Machine-learning estimates for possibly hypothetical materials (not calculations).

a-Zn0.36W0.33La0.17Ge0.14O1.885 by ML-r²SCAN (remark: a learned potential made the glass) → static dielectric constant 13.3